crystal; symmetry; method; theoretical density [g/cm3]
Sr2CaN2; I4/mmm; ML-r2SCAN+rVV10; 3.81
Ga1 Li1 O3; R-3; ML-r2SCAN+rVV10; 4.38
Ca3 O12 V5; Ia-3d; ML-DFT (r2SCAN); 3.97
Ba3 Hf2 Na4 O10; R-3m; ML-DFT (r2SCAN); 5.82
Ca8 Hf3 O24 Zr5; R-3m; ML-HSEsol; 5.31
As1 Cu1 Sb1 Te1; R-3m; ML-r2SCAN+rVV10; 6.07
C1 Os1 S3 V2; P3m1; ML-DFT (r2SCAN); 6.90
Ce2 Co3 Pt1; P6_3/mmc; ML-DFT (r2SCAN); 10.8